Every entry in this file is a machine-learned estimate of what the listed functional would return, not a calculated or measured result. Some random noise has been added.

[estimated r2SCAN] The work of separation for Rh(001) bonded to rutile-type SnO2(110) with 11.6 atoms of Cl per square nanometre in between (remark: not checked against measurements) is 0.1 J/m².
For the neutral-state binding energy for the nearest-neighbour configuration of Mg at a site normally held by Ge and one Cu atom in an interstitial position in SiGe, ordered as zinc blende (the real alloy is random), the estimated HSE06 value is about 1.97 eV.
What does estimated r2SCAN give for the separation energy per unit area (after relaxation, impurity kept on the side that minimizes the energy) of Rh(111) on SiO2(101) (α-cristobalite structure) with 4.9 N atoms per square nanometre trapped beneath the film (remark: not checked against measurements)? 0.1 J/m².
With the estimated r2SCAN functional, the work of separation (relaxed separated slabs minus the joined interface, per unit area, with the impurity on its preferred side) for an interface holding 0.38 ML of Si between Al3Sc(111) and Sn-ended Zr2SnC(0001) (211 MAX structure) (remark: not checked against measurements) works out to 1.2 J/m2.
Evaluating the segregation energy per dopant atom for TaN on Ge(111) with the Be_Ge substitutional defect at the interface (remark: an idealized interface) with estimated r2SCAN gives about -1.23 eV.
As for one vanadium atom in an interstitial position trapped by a monovacancy with four Se substituted in its first shell in germanium (remark: all defects neutral), the interstitial-to-cluster binding energy with estimated HSE06 comes out at about 1.31 eV.
For the interfacial work of separation for the Ag(111)/OsO2(101) (rutile structure) boundary decorated with a sheet density of 3.1e14 Mn atoms per cm² (remark: not checked against measurements), the estimated r2SCAN value is 0.9 J/m².
As for Au(111)/TiN(001) (rock salt structure) with 5.6e14 B atoms per square centimetre between film and substrate (remark: this method has passed no lab check, and failed one on pairs that react), the relaxed interfacial work of separation with estimated r2SCAN+rVV10 comes out at 2.7 J/m².
Method: estimated r2SCAN; property: relaxed separation energy per unit area; structure: NiAl(110) on FeB-type TiB(101) with Al at a coverage of 0.17 ML between them (remark: not checked against measurements); value: about 2.3 J/m2.
For SiGe (F-43m) containing Se substituting for Si and F at an interstitial site as nearest neighbours, the binding energy (neutral pair relative to its separate neutral parts, positive if bound) at the estimated HSE06 level of theory is about 1.8 eV.
The segregation energy (minimum dopant energy over interface sites minus its energy within the semiconductor) obtained with estimated r2SCAN for one Li atom in an interstitial position at the junction of Zr5Si3 and Ge(110) (remark: an idealized interface) is -1.0 eV.
In the case of the first-neighbour pair formed by substitutional Cu on the Zr site and one Sr atom in place of a host Si atom in ZrSiO4, the neutral complex binding energy from estimated HSE06 is 2.1 eV.
Here the binding energy (drop in energy from two distant neutral defects to one neutral pair) for the nearest-neighbour configuration of an empty Mo lattice site and the Ge_Mo substitutional defect in bulk 2H-MoS2 is given by estimated HSE06 as 0.6 eV.
The estimated HSE06 number for the pair dissociation energy (energy needed to split the neutral pair into isolated neutral defects) of a complex of substitutional Ga on the Sn site and the Pd_Sn substitutional defect at nearest-neighbour separation in SnO2 (P42/mnm) is about 0.75 eV.
When a single C2Al2V defect in silicon is treated with estimated HSE06, the total complex binding energy (summed formation energies of the neutral constituents minus that of the neutral cluster) is about 2.8 eV.
Entry for one O atom in an interstitial position at the Si3Ge(001) face beneath a layer of amorphous Ga2O3 (remark: an idealized interface; a learned potential made the glass): estimated r2SCAN minimum segregation energy (interface minus semiconductor interior, at the most favourable site) = -0.6 eV.
The estimated r2SCAN result for the minimum segregation energy (interface minus semiconductor interior, at the most favourable site) of the Zr2Rh/Ge(111) heterointerface hosting one Na atom in an interstitial position (remark: an idealized interface) is -1.3 eV.
[estimated r2SCAN] The work of separation (relaxed separated slabs minus the joined interface, per unit area, with the impurity on its preferred side) for Be(0001) on Nb-ended NbB2(0001) (aluminium diboride structure) with 8.6 S atoms per square nanometre between them (remark: not checked against measurements) is 0.27 J/m².
